{"formula": "monoclinic AgSrInSe3", "sg": "Cm, #8", "xc": "ML-HSE06 hybrid DFT", "estimated VBM–CBM gap [eV]": 0.98}
{"formula": "PaNb6SbO20", "sg": "Fmmm", "xc": "ML-HSE06 hybrid DFT", "estimated VBM–CBM gap [eV]": 3.21}
{"formula": "monoclinic SrIn2AsP", "sg": "P21/m, #11", "xc": "ML-HSE06 hybrid DFT", "estimated VBM–CBM gap [eV]": 0.86}
{"formula": "CaPm2Cd3Br14", "sg": "C2/c", "xc": "ML-HSE06 hybrid DFT", "remark": "4f levels left out", "estimated VBM–CBM gap [eV]": 4.25}
{"formula": "AuTi7(CO3)16", "sg": "P-1", "xc": "ML-HSE06 hybrid DFT", "estimated VBM–CBM gap [eV]": 1.72}
{"formula": "monoclinic TlIF4", "sg": "C2/c, #15", "xc": "ML-G0W0 with spin-orbit coupling", "estimated VBM–CBM gap [eV]": 5.48}
{"formula": "CaFeBr", "sg": "Cmcm", "xc": "ML-HSE06 hybrid DFT", "estimated VBM–CBM gap [eV]": 0.00}
{"formula": "AlNHF", "sg": "P21", "xc": "an ML model of an optimally tuned hybrid with spin-orbit coupling", "estimated VBM–CBM gap [eV]": 7.43}
{"formula": "Po2GeS6", "sg": "Pbcn", "xc": "ML-HSE06 hybrid DFT", "estimated VBM–CBM gap [eV]": 1.83}
{"formula": "monoclinic GaSnNbO6", "sg": "P21/c, #14", "xc": "ML-HSE06 hybrid DFT", "estimated VBM–CBM gap [eV]": 4.21}
{"formula": "monoclinic NaCa4F10", "sg": "C2/m, #12", "xc": "ML-HSE06 hybrid DFT", "estimated VBM–CBM gap [eV]": 2.22}
{"formula": "CaZn2Cd2PtS6", "sg": "P1", "xc": "ML-G0W0 with spin-orbit coupling", "estimated VBM–CBM gap [eV]": 2.00}
{"formula": "tetragonal RbSnTe2", "sg": "I4/mcm, #140", "xc": "ML-HSE06 hybrid DFT", "estimated VBM–CBM gap [eV]": 0.00}
{"formula": "orthorhombic ordered Mg0.75Hg0.25O", "sg": "Cmmm, #65", "xc": "an ML model of an optimally tuned hybrid with spin-orbit coupling", "estimated VBM–CBM gap [eV]": 2.68}
{"formula": "orthorhombic NaLi2Mn3As3", "sg": "Pbam, #55", "xc": "ML-HSE06 hybrid DFT", "estimated VBM–CBM gap [eV]": 1.31}
{"formula": "cubic Ba6ZrO8", "sg": "Fm-3m, #225", "xc": "ML-HSE06 hybrid DFT", "estimated VBM–CBM gap [eV]": 3.98}
{"formula": "Rb3Nb4O12", "sg": "P1", "xc": "ML-HSE06 hybrid DFT", "estimated VBM–CBM gap [eV]": 2.00}
{"formula": "triclinic LiAlMo2O8", "sg": "P-1, #2", "xc": "ML-HSE06 hybrid DFT", "estimated VBM–CBM gap [eV]": 5.08}
{"formula": "triclinic Se10H10BrO5P", "sg": "P-1, #2", "xc": "ML-HSE06 hybrid DFT", "estimated VBM–CBM gap [eV]": 2.26}
{"formula": "orthorhombic HfTe2O6", "sg": "Pbcn, #60", "xc": "ML-G0W0 with spin-orbit coupling", "estimated VBM–CBM gap [eV]": 4.77}
{"formula": "monoclinic LuTc2H3PdO11", "sg": "P21/c, #14", "xc": "ML-HSE06 hybrid DFT", "estimated VBM–CBM gap [eV]": 2.58}
{"formula": "hexagonal Tl2ReClF5", "sg": "P-6c2, #188", "xc": "ML-HSE06 hybrid DFT", "estimated VBM–CBM gap [eV]": 3.78}
{"formula": "tetragonal Ga2SeS2", "sg": "I41md, #109", "xc": "ML-GW (G0W0@r2SCAN)", "estimated VBM–CBM gap [eV]": 3.98}
{"formula": "rhombohedral K2Ba3Li4Ge6O18", "sg": "R-3, #148", "xc": "an ML model of an optimally tuned hybrid with spin-orbit coupling", "estimated VBM–CBM gap [eV]": 7.08}